However they are worded, all statements below give machine-learned estimates of the named method's results, not calculations or measurements. Some random noise has been added.

In the case of the Mo/Si(110) interface with the S_i defect (remark: an idealized interface), the segregation energy (best interface site versus semiconductor bulk, negative values favour pile-up) from ML-estimated r2SCAN is -2.9 eV.
Result for substitutional Zn on the Si site at the interface between Li and Si(001) (remark: an idealized interface), ML-estimated r2SCAN level, interfacial dopant segregation energy: -2.5 eV.
What does ML-estimated r2SCAN give for the minimum segregation energy (interface minus semiconductor interior, at the most favourable site) of the W_i defect placed at the NiSb (NiAs type)-on-Si(001) interface (remark: an idealized interface)? -2.30 eV.
This section concerns the VN/Si(110) heterointerface hosting an interstitial Mn atom (remark: an idealized interface), whose interfacial segregation energy (energy at the preferred interface site, taking the semiconductor interior as zero) in ML-estimated r2SCAN is -1.0 eV.
